A neutral gallium vacancy defect in Ga<sub>3</sub>AuRb in I4mm, #107 (Ga-rich growth conditions) was studied in ML-DFT-r2SCAN, where its ΔE<sub>f</sub> equals 0.82 eV.
the (110) Ni<sub>3</sub>Nb<sub>2</sub>S<sub>8</sub> surface in Pbam, #55 (from the bulk band edges) was studied in ML-r2SCAN+rVV10, where its ionization potential equals 5.68 eV.
Within ML-r2SCAN+rVV10, amorphous K44Ag7Se49 (remark: a learned potential made the glass) is found to have a ρ of 4.20 g/cc.
Within ML-r2SCAN with HSE06's shift, amorphous B<sub>0.46</sub>Si<sub>0.32</sub>Al<sub>0.22</sub>O<sub>1.66</sub> (remark: a learned potential made the glass; this method failed a lab check) is found to have a predicted optical band gap (Tauc) of 7.34 eV.
Mg<sub>4</sub>Sn<sub>5</sub>Ta in P4/mmm, #123 was studied in ML-DFT-r2SCAN, where its ħω_p equals 6.25 eV.
Within ML-DFT-r2SCAN, the (001) ZrHfSnN<sub>4</sub> surface in Amm2, #38 is found to have an ionization potential of 5.39 eV.
Within an ML model of a learned potential, amorphous Sr<sub>0.57</sub>Si<sub>0.26</sub>Y<sub>0.17</sub>O<sub>x</sub>N<sub>y</sub> (N/(N+O) = 0.32) is found to have a ρ of 4.20 g/cc.
RbZn(BH4)3 in R3 was studied in ML-DFT-r2SCAN (remark: without LO-TO splitting), where its top zone-centre optical mode equals 2512 1/cm.
Within ML-r2SCAN+rVV10, Ni3PdV4 in I4/mmm is found to have a rigidity modulus of 86 GPa.
Within ML-r2SCAN+U, La<sub>2</sub>CNiO<sub>6</sub> in P4/mmm, #123 is found to have a rigidity modulus of 74 GPa.
La2AgInSe5 in Cmc21 was studied in ML-r2SCAN+rVV10, where its effective mass of holes equals 0.99 m0.
the (10-1) MnCaKCl<sub>5</sub> surface in C2/c, #15 was studied in ML-r2SCAN+rVV10, where its ionization potential equals 6.69 eV.
FeTi2S4 in C2/m was studied in ML-DFT-r2SCAN, where its ħω_p equals 1.99 eV.
A neutral oxygen vacancy defect in Cu<sub>2</sub>SeO<sub>5</sub> in C2/m, #12 (O-rich growth conditions) was studied in ML-DFT-r2SCAN, where its ΔE<sub>f</sub> equals 1.03 eV.
Within ML-DFT-r2SCAN, amorphous Si<sub>0.52</sub>La<sub>0.4</sub>Mg<sub>0.08</sub>O<sub>x</sub>N<sub>y</sub> (N/(N+O) = 0.34) (remark: a learned potential made the glass) is found to have an energy of formation (E<sub>form</sub>) of -2.61 eV atom⁻¹.
the Ag(001)/BaO(110) interface was studied in ML-r2SCAN+rVV10 (remark: this method failed a lab check), where its work of separation equals 0.86 J/m^2.